Values estimated by a neural network for materials that may not exist:

1. Pt₂Ni₆V₃Hf₁₃ (Pmma): ML-r²SCAN largest atomic moment 1.6 μB
2. CoSr5O8 (P3m1): ML-r²SCAN largest atomic moment 2.2 μB
3. Ni₃TiP₄O₁₆ (Pm): ML-r2SCAN+U largest atomic moment 1.7 μB
4. V₃O₅ (trivanadium pentoxide) (C2/c): ML-r2SCAN+U largest atomic moment 1.5 μB
5. Ge₄Cu₃ (I4/mmm): ML-r²SCAN largest atomic moment 0.27 μB
6. Mn₂Gd₂TeSeO₁₂ (P1̄): ML-r²SCAN largest atomic moment 7 μB
7. Ni₄IrZn₃ (R3): ML-r²SCAN largest atomic moment 0.5 μB
8. Ni₅CuMgS₂O₈ (Cm): ML-r2SCAN+U largest atomic moment 1.7 μB